Approximate values from a learned model for known or invented materials (not first-principles results):

Task: estimate the ML-r²SCAN result for intermetallic Ca2PdZn2 [C2/m].
Answer: intensity reflection coefficient at 450 nm 59.5 %

Task: estimate the ML-r²SCAN result for Ta2SiN [P3].
Answer: intensity reflection coefficient at 450 nm 52.1 %

Task: estimate the ML-r²SCAN result for the hafnium nitride Hf5N2 [C2/c].
Answer: intensity reflection coefficient at 450 nm 45.3 %

Task: estimate the ML-r²SCAN result for RhPtAgFe3Sc9 [P4/nmm].
Answer: intensity reflection coefficient at 450 nm 46.0 %

Q: What does ML-r²SCAN give for the iridium titanium selenide IrTi3Se6 [P6322]?
A: The intensity reflection coefficient at 450 nm is 37.5 %.

Q: What does ML-r²SCAN give for the molybdenum zirconium copper germanide MoZrCuGe4 [Cmcm]?
A: The intensity reflection coefficient at 450 nm is 53.8 %.

Q: What does ML-r²SCAN give for YInIrSi2 [I-4m2]?
A: The intensity reflection coefficient at 450 nm is 49.0 %.

Q: What does ML-r²SCAN give for intermetallic La4Ga3Au [R3m]?
A: The intensity reflection coefficient at 450 nm is 56.1 %.